{"formula": "Y2RhCoSi2", "sg": "Pmc21", "xc": "ML-r2SCAN", "bulk modulus B [GPa]": 115}
{"formula": "Mn2GaO2(BO3)", "sg": "Pbam", "xc": "ML-r²SCAN+U", "bulk modulus B [GPa]": 159}
{"formula": "GeNi7Ta16O48", "sg": "P-1", "xc": "ML-r²SCAN+U", "bulk modulus B [GPa]": 202}
{"formula": "Pd2RhTe6", "sg": "I4122", "xc": "ML-r²SCAN+rVV10", "bulk modulus B [GPa]": 71}
{"formula": "Ba2LuH3O2", "sg": "Cccm", "xc": "ML-r2SCAN", "bulk modulus B [GPa]": 58}
{"formula": "Sr2SnSe4", "sg": "Ama2", "xc": "ML-r²SCAN+rVV10", "bulk modulus B [GPa]": 32.9}
{"formula": "Ag8As(BC4N4)7(CN)4", "sg": "Cm", "xc": "ML-r2SCAN", "bulk modulus B [GPa]": 12.7}
{"formula": "SrCa16Cu7I16O16", "sg": "P4/mnc", "xc": "ML-r²SCAN+U", "bulk modulus B [GPa]": 40.0}
{"formula": "Ti2Cr2C3", "sg": "Cmmm", "xc": "ML-PBEsol", "bulk modulus B [GPa]": 246}
{"formula": "Mg3Al2Ge3", "sg": "Pnma", "xc": "ML-r2SCAN", "bulk modulus B [GPa]": 62}
{"formula": "YMo2PtB", "sg": "R3m", "xc": "ML-r2SCAN", "bulk modulus B [GPa]": 185}
{"formula": "RhBa", "sg": "P42/mmc", "xc": "ML-r2SCAN", "bulk modulus B [GPa]": 42.2}